Estimates for ideal, clean interfaces

Ni(111)/MoO$_2$(010) was studied in ML-r2SCAN+rVV10 (remark: this method has passed no lab check, and failed one on pairs that react), where its ideal work of separation equals 1.85 J/m². Fm-3m ZrB12(111) on Fd-3m Pd13Te3(111) was studied in ML-r2SCAN+rVV10, where its ideal work of separation equals 3.41 J/m². Within ML-r2SCAN+rVV10, orthorhombic MoP$_2$(010) deposited on tetragonal PtS(110) (remark: this method failed a lab check: work of separation) is found to have an ideal work of separation of 1.82 J/m². Within ML-r2SCAN+rVV10, Hf(0001) on LaAlO3(10−10) (rhombohedral perovskite structure) (remark: this method failed a lab check: a work of adhesion's change between two substrates) is found to have an ideal work of separation of 2.38 J/m². hexagonal Mo$_2$GaC(0001) deposited on tetragonal Ta$_2$Si(101) was studied in ML-r2SCAN+rVV10, where its ideal work of separation equals 4.88 J/m². Within ML-r2SCAN+rVV10, C2/m Ni3Sn4(100) on R-3m NaYS2(10-14) (remark: this method failed a lab check: work of separation) is found to have an ideal work of separation of 1.39 J/m². Au(111) on Al2O3(01−12) (corundum structure) was studied in ML-r2SCAN+rVV10 (remark: this method failed a lab check: a work of adhesion's change between two substrates), where its ideal work of separation equals 0.85 J/m². Cmcm Nb2B3(010) on P43212 ZnP2(001) was studied in ML-r2SCAN+rVV10 (remark: this method failed a lab check: work of separation), where its ideal work of separation equals 2.03 J/m². hexagonal PtSb(10-10) deposited on cubic ScS(100) was studied in ML-r2SCAN+rVV10, where its ideal work of separation equals 1.12 J/m². tetragonal MoSi$_2$(001) deposited on rhombohedral RbHoS$_2$(11-20) was studied in ML-r2SCAN+rVV10 (remark: this method failed a lab check: work of separation), where its ideal work of separation equals 1.02 J/m². Within ML-r2SCAN+rVV10, rhombohedral Ni$_3$S$_2$(10-11) deposited on tetragonal PrOCl(001) (remark: this method failed a lab check: work of separation) is found to have an ideal work of separation of 0.72 J/m². Within ML-r2SCAN+rVV10, monoclinic ZrTe$_3$(10-1) deposited on hexagonal Ta$_2$AlC(0001) is found to have an ideal work of separation of 2.77 J/m². Within ML-r2SCAN+rVV10, Pm-3m LaPb3(100) on P42/mnm IrO2(110) is found to have an ideal work of separation of 3.2 J/m². Within ML-r2SCAN+rVV10, I4/mmm Pt2Si(100) on P63/mmc Co(10-11) is found to have an ideal work of separation of 4.01 J/m². Fm-3m Ir(110) on P63mc GaN(10-10) was studied in ML-r2SCAN+rVV10 (remark: this method failed a lab check: work of separation), where its ideal work of separation equals 2.79 J/m². Ag(001)/LaAlO$_3$(10−14) was studied in ML-r2SCAN+rVV10 (remark: this method failed a lab check: a work of adhesion's change between two substrates), where its ideal work of separation equals 0.81 J/m². Within ML-r2SCAN+rVV10, trigonal Ta$_2$C(01-11) deposited on rhombohedral Al$_4$C$_3$(0001) (remark: this method failed a lab check: work of separation) is found to have an ideal work of separation of 2.03 J/m². Within ML-r2SCAN+rVV10, fcc Cu(111) deposited on orthorhombic Si$_2$N$_2$O(010) (remark: this method failed a lab check: work of separation) is found to have an ideal work of separation of 1.72 J/m². Within ML-r2SCAN+rVV10, Pm-3m TmMg(100) on P42/nmc ZrO2(100) (remark: this method failed a lab check: work of separation) is found to have an ideal work of separation of 1.93 J/m². Within ML-r2SCAN+rVV10, C40 TaGe$_2$(10-10) deposited on orthorhombic Ca$_2$SiO$_4$(110) (remark: this method failed a lab check: work of separation) is found to have an ideal work of separation of 1.13 J/m². Within ML-r2SCAN+rVV10, tetragonal Hf$_3$Si$_2$(100) deposited on β-Ta$_2$N(11-2-1) is found to have an ideal work of separation of 3.8 J/m². tetragonal Ta$_2$Si(101) deposited on CsCl-type NdCd(100) was studied in ML-r2SCAN+rVV10, where its ideal work of separation equals 2.91 J/m². Within ML-r2SCAN+rVV10, tetragonal NbAs(001) deposited on C15 YNi$_2$(110) is found to have an ideal work of separation of 4.41 J/m². Within ML-r2SCAN+rVV10, cubic BP(110) deposited on monoclinic Ga$_2$Se$_3$(010) is found to have an ideal work of separation of 0.92 J/m². cubic CoAl$_2$O$_4$(111) deposited on cubic K$_2$PdCl$_6$(111) was studied in ML-r2SCAN+rVV10, where its ideal work of separation equals 0.53 J/m². tetragonal Zr$_2$Ni(211) deposited on B2 TiRe(110) was studied in ML-r2SCAN+rVV10, where its ideal work of separation equals 4.69 J/m². trigonal TiSe$_2$(0001) deposited on monoclinic CuAl(001) was studied in ML-r2SCAN+rVV10, where its ideal work of separation equals 1.18 J/m². Within ML-r2SCAN+rVV10, rhombohedral Bi$_3$Se$_4$(0001) deposited on tetragonal Fe$_2$B(001) is found to have an ideal work of separation of 2.44 J/m². Within ML-r2SCAN+rVV10, R-3m Pt2Te3(0001) on I4/m Ta4N5(001) is found to have an ideal work of separation of 1.03 J/m². Within ML-r2SCAN+rVV10, fluorite-type NiSi$_2$(110) deposited on orthorhombic Ni$_3$B(001) is found to have an ideal work of separation of 3.88 J/m². orthorhombic IrSi(101) deposited on wurtz-stannite Cu$_2$HgSiSe$_4$(010) was studied in ML-r2SCAN+rVV10 (remark: this method failed a lab check: work of separation), where its ideal work of separation equals 1.16 J/m². Within ML-r2SCAN+rVV10, δ-Ni$_2$Si(101) deposited on CsCl-type YbPd(110) is found to have an ideal work of separation of 2.84 J/m².